Surrogate-model predictions

monoclinic ZrO2 [P2_1/c], nearest-neighbor Mg_Zr–P_Zr pair
functional: ML-estimated DFT-HSE06
remark: shallow levels aren't counted
transition level below conduction band (-1/-3): 0.75 eV

4H-SiC [P63mc], Pd on C's site next to a vacancy of C
functional: ML-DFT-HSE06
remark: shallow levels aren't counted
transition level below conduction band (+3/+2): 2.99 eV

alpha-Al2O3, defect pair of a Ba-for-Al substitution and the vanadium interstitial
functional: surrogate DFT-HSE06
remark: shallow levels aren't counted
transition level below conduction band (+3/+2): 7.81 eV

HfO2 [Pca2_1], nearest-neighbor F_i–H_i pair
functional: surrogate DFT-HSE06
remark: shallow levels aren't counted
transition level below conduction band (+1/0): 5.17 eV